Surrogate-model predictions for possibly hypothetical materials (not simulated directly):

When the Sn(100)/1L-MoTe$_2$ junction is calculated with ML-r²SCAN+rVV10 with HSE06 band edges (remark: this method failed a lab check), the electron Schottky barrier is 0.56 eV.